Estimates, from a fitted model

For each compound: ML-estimated highest optical phonon frequency [cm⁻¹]; ML-estimated total thermal conductivity [W/m·K]; ML-estimated formation energy [eV/atom]; ML-estimated Debye temperature Θ_D [K]
Ca0.57Sr0.43CuO2 is 591 4.30 -1.99 462
Li2Er3O3 is 520 19.5 -2.48 360
Sn2Ti5C2 is 656 19.6 -0.75 444
NbInS4 is 418 1.66 -0.87 257
FeTaS4 (No. 13) is 408 6.2 -0.87 266
Lu0.95In0.05H1.96N0.02 (No. 225) is 1263 36.3 -0.70 365
GdYbBr is 138 1.46 -1.27 166
BeP4Si2Zn (I-4) is 569 25.0 -0.45 553
V2Gd4Ca3Ba2O16 is 796 1.78 -3.36 395
Br2O4 is 901 3.15 0.04 200
Hg0.76Cd0.24S is 310 1.06 -0.35 171
thulium trihydride (TmH3) is 1528 7.2 -0.63 426
LiN12 is 2399 2.54 0.43 277
Ba0.54Cd0.46S is 293 1.20 -1.64 233
Ir2Tb2Se7 is 231 2.35 -1.12 233
InP0.9Sb0.1 (No. 216) is 322 14.6 -0.32 286
InSi6H6I3O18 is 2379 2.05 -2.05 317
Rb2TeO2Cl4 is 805 0.62 -1.47 146
Mo3NdK3O12 is 940 1.47 -2.42 286
Mg2As1.95P0.05O7 is 1046 5.1 -2.18 537
MoSi2O6 is 1074 9.1 -2.69 579
Bi2CdTe4 is 135 0.87 -0.26 157
Si0.94Ga0.06 is 526 25.1 -0.01 561
CsPdC2 (P42/mmc) is 2151 3.90 0.10 178
Ta2N3Cl is 805 9.2 -1.24 311
Ba4SbPO is 309 0.76 -1.66 193
Y2Al4O9 is 875 11.2 -3.65 747
ZnBa2SO6 (No. 87) is 1005 2.14 -2.48 350
Ag6Te5P2O23 is 1019 1.52 -1.15 287
Co4Nb2N9 is 923 16.3 -0.21 515
CoNa34S4 is 221 56 -0.31 195
MnRb6Cl8 is 194 0.91 -2.14 182